Neural-network predictions (not first-principles results)

Crystal  Method  Remark  p-type barrier height [eV]
P-62m TaN(10-10) on C2/c CaGa4O7(110)  ML-r²SCAN+rVV10 with HSE06 band edges  this method failed a lab check  4.08